Machine-learning estimates, not calculations

* SnO<sub>2</sub> (No. 136), migration of the rhenium interstitial, rutile, +4 charge state: ML-predicted r2SCAN migration barrier 1.71 eV
* C (No. 227), Se<sub>C</sub>–N<sub>C</sub> center: estimated HSE06 binding energy (positive if they attract) (between neutral defects) 2.29 eV